Surrogate-model predictions

Ta migration by the interstitial mechanism in TiO2 (I41/amd) (anatase, charge +2) was studied in estimated HSE06, where its migration barrier equals 1.71 eV.

Migration of the vanadium interstitial in hafnium(IV) silicate (HfSiO4) (No. 141) (zircon-type, charge state +5) was studied in surrogate HSE06, where its migration barrier equals 1.16 eV.

Within ML-estimated r2SCAN, diffusion of the Pt_Ti-v_Ti complex in titanium(IV) carbide (TiC) (No. 225) (rock-salt) is found to have a migration barrier of 5.09 eV.

Diffusion of the Y_Zn-v_Zn complex in zinc monoxide (ZnO) (No. 186) (wurtzite, charge state -1) was studied in ML-r2SCAN, where its migration barrier equals 1.31 eV.

Within surrogate HSE06, migration of the P interstitial in tungsten(IV) selenide (WSe2) (No. 194) (bulk 2H, charge state -1) is found to have a migration barrier of 1.14 eV.

Ru migration by the interstitial mechanism in InGaAs2 (P-4m2) (ordered zinc-blende, charge 0) was studied in ML-r2SCAN, where its migration barrier equals 0.59 eV.

Within ML-predicted r2SCAN, migration of the Cr interstitial in germanium(IV) oxide (GeO2) (No. 136) (rutile, charge state +4) is found to have a migration barrier of 1.42 eV.

Diffusion of the F_Te-v_Te complex in zinc telluride (ZnTe) (No. 216) (zinc-blende, charge state +1) was studied in ML-estimated r2SCAN, where its migration barrier equals 1.96 eV.

Within ML-estimated HSE06, diffusion of the Cl_O-v_O complex in lanthanum sesquioxide (La2O3) (No. 164) (hexagonal, charge state +3) is found to have a migration barrier of 1.33 eV.

Within ML-predicted r2SCAN, Hf migration by the interstitial mechanism in SnO2 (P42/mnm) (rutile, charge +2) is found to have a migration barrier of 1.71 eV.

Diffusion of the K_C-v_C complex in carborundum (SiC) (No. 216) (3C, charge state +1) was studied in surrogate HSE06, where its migration barrier equals 5.17 eV.

Within estimated r2SCAN, migration of the Pt interstitial in aluminium nitride (AlN) (No. 186) (wurtzite, charge state +2) is found to have a migration barrier of 1.6 eV.

Migration of the W interstitial in diindium trioxide (In2O3) (No. 206) (bixbyite, charge state +6) was studied in surrogate HSE06, where its migration barrier equals 1.73 eV.

Within estimated HSE06, migration of the As interstitial in gallium monophosphide (GaP) (No. 216) (zinc-blende, charge state +3) is found to have a migration barrier of 1.63 eV.

Diffusion of the Ge_Zn-v_Zn complex in zinc monosulfide (ZnS) (No. 216) (zinc-blende, charge state 0) was studied in ML-predicted HSE06, where its migration barrier equals 1.85 eV.

Within ML-r2SCAN, migration of the Nb interstitial in tin(II) oxide (SnO) (No. 129) (tetragonal, charge state +2) is found to have a migration barrier of 1.09 eV.

Within surrogate r2SCAN, migration of the C interstitial in trisilicon tetranitride (Si3N4) (No. 176) (β-phase, charge state 0) is found to have a migration barrier of 1.1 eV.

Migration of the Sc interstitial in silicon(IV) oxide (SiO2) (No. 154) (α-quartz, charge state +3) was studied in ML-estimated r2SCAN, where its migration barrier equals 0.48 eV.

Within ML-estimated HSE06, migration of the Sb interstitial in carbon (C) (No. 227) (diamond-cubic, charge state +1) is found to have a migration barrier of 4.88 eV.

Diffusion of the S_F-v_F complex in calcium difluoride (CaF2) (No. 225) (fluorite-type, charge state 0) was studied in ML-r2SCAN, where its migration barrier equals 1.55 eV.

Within estimated HSE06, migration of the Pd interstitial in aluminum(III) oxide (Al2O3) (No. 12) (θ-phase, charge state +1) is found to have a migration barrier of 0.37 eV.

Diffusion of the Se_O-v_O complex in gallium sesquioxide (Ga2O3) (No. 12) (β-phase, charge state 0) was studied in surrogate r2SCAN, where its migration barrier equals 3.71 eV.

Within ML-estimated r2SCAN, diffusion of the Ni_N-v_N complex in tantalum(III) nitride (TaN) (No. 187) (WC-type) is found to have a migration barrier of 4.77 eV.

Migration of the Br interstitial in aluminium arsenide (AlAs) (No. 216) (zinc-blende, charge state -1) was studied in surrogate r2SCAN, where its migration barrier equals 1.11 eV.

Within ML-r2SCAN, migration of the Zr interstitial in cadmium(II) telluride (CdTe) (No. 216) (zinc-blende, charge state +4) is found to have a migration barrier of 1.44 eV.

Migration of the Cr interstitial in elemental silicon (Si) (No. 227) (diamond-cubic, charge state +1) was studied in ML-estimated HSE06, where its migration barrier equals 0.75 eV.

Sb migration by the interstitial mechanism in Sc2O3 (Ia-3) (bixbyite, charge +3) was studied in ML-predicted r2SCAN, where its migration barrier equals 1.74 eV.

Within ML-HSE06, migration of the S interstitial in yttrium oxide fluoride (YOF) (No. 166) (rhombohedral, charge state +2) is found to have a migration barrier of 1.51 eV.